Values estimated by a neural network for real and hypothetical materials (not first-principles results):

With ML-r2SCAN+rVV10 with HSE06 band edges, we obtain for RbGeI3(110) [Pm-3m] on a VFeSb(110) [F-43m] substrate an E_v(RbGeI3) - E_v(VFeSb) of 0.78 eV.